TbMnSb is described by an ML-estimated thermal conductivity k of 2.13 W/(m K).
BaPt13 features an ML-estimated Debye temperature of 210 K.
Take the ML-estimated bulk modulus of BaCu(CO<sub>3</sub>)<sub>2</sub> to be 43.5 GPa.
Table 1. Selected properties of Rb3SbSe4. ML-estimated band-gap energy: 2.97 electron volts
Does anyone have the ML-estimated lattice constant a of cubic Eu<sub>2</sub>InBiO<sub>6</sub> (space group Fm-3m, No. 225) handy?
It's 9.22 Å.
The ML-estimated atomic volume Ω of NiFe<sub>1.43</sub>Al<sub>0.57</sub>O<sub>4</sub> is roughly 9.90 Å³ per atom.
Short answer: ML-estimated direct band gap of NaGaSnS<sub>4</sub> is 3.0 eV.
The ML-estimated bulk modulus of FeCS<sub>3</sub> lies near 40.4 GPa.
Si<sub>0.75</sub>Ge<sub>0.25</sub>C<sub>1.017</sub>B<sub>0.015</sub> has an ML-estimated transverse speed of sound that is 7.0 km/s.
Note that the room-temperature ML-estimated band gap energy of I0.1Br0.9 is 2.11 eV.
The ML-estimated thermal conductivity k of AgCo1.46Sn0.54S4, for what it's worth, is 1.48 W/(m K).
Re: ML-estimated band gap of ZnInGaSe<sub>4</sub>
It's 2.49 electronvolts.